Surrogate-model predictions

* BeO, As_int^+3, wurtzite: ML-estimated r2SCAN activation energy for migration 2.13 eV
* SiC (P63mc), +1 state of vacancy-assisted K on C sites (with V_C), 4H: ML-estimated HSE06 energy barrier for diffusion (excluding formation) 4.74 eV
* TaN, K substituting N and migrating via a N vacancy, WC-type: ML-estimated r2SCAN migration barrier 3.99 eV
* NiSi2 (Fm-3m), indium migration by the vacancy mechanism, fluorite-type, on Si's site, paired with a vacancy of Si: ML-r2SCAN migration energy 2.05 eV
* Cu2O, interstitial Ge in charge state +4, cuprite: ML-predicted HSE06 migration barrier 1.13 eV
* InGaAs2, interstitial Ru atoms in charge state +2, ordered zinc-blende: ML-predicted r2SCAN migration barrier 0.78 eV
* C (Fd-3m), +1 state of interstitial Fe, diamond-cubic: ML-estimated r2SCAN migration barrier 1.21 eV
* Al2O3 (C2/m), interstitially diffusing W in the +3 charge state, θ-phase: ML-estimated r2SCAN migration barrier 1.58 eV
* InP (F-43m), interstitially diffusing S [+1], zinc-blende: ML-estimated r2SCAN kinetic barrier to long-range diffusion 1.03 eV
* CdTe, Sn atom at an interstitial site in charge state 0, zinc-blende: estimated r2SCAN migration energy 0.62 eV
* rhombohedral LiTaO3, interstitially diffusing Ge, q = +2: ML-predicted HSE06 migration barrier 1.74 eV
* ZrO2 (P42/nmc), As_i carrying total charge -1, tetragonal: estimated HSE06 hopping barrier for long-range diffusion 1 eV
* SnO2, diffusing Sb interstitials in the +1 charge state, rutile: ML-HSE06 migration barrier 0.76 eV
* MgO (Fm-3m), Cu migration by the interstitial mechanism, rock-salt, charge +2: surrogate HSE06 migration energy 0.64 eV
* MoS2, Ca interstitial in the +2 charge state, bulk 2H: surrogate HSE06 migration energy 1.35 eV
* Y3Al5O12 (Ia-3d), Br migration by the interstitial mechanism, garnet, charge -1: ML-predicted HSE06 migration enthalpy 0.93 eV
* GeO2 (P42/mnm), As migration by the interstitial mechanism, rutile, charge -1: surrogate r2SCAN migration barrier 1.11 eV
* Si, diffusing Al interstitials, q = +3, diamond-cubic: ML-HSE06 kinetic barrier to long-range diffusion 1.06 eV
* zircon, ZrSiO4, -1 state of substitutional Cl on the O sublattice diffusing with a O vacancy: estimated HSE06 long-range migration barrier 4.5 eV
* SiO2 (P3221), interstitially diffusing Pt in the +1 charge state, α-quartz: ML-predicted r2SCAN migration barrier 0.61 eV
* wurtzite ZnO, B_Zn–V_Zn complex, q = -1: ML-predicted r2SCAN kinetic barrier to long-range diffusion 2.06 eV
* β-Si3N4, +3 state of Ta_int: ML-estimated HSE06 diffusion barrier 1.02 eV
* cubic BN, -1 state of the Au interstitial: estimated r2SCAN migration energy 3.02 eV
* GaSb (F-43m), I migration by the interstitial mechanism, zinc-blende, charge -1: ML-predicted HSE06 diffusion barrier 1.07 eV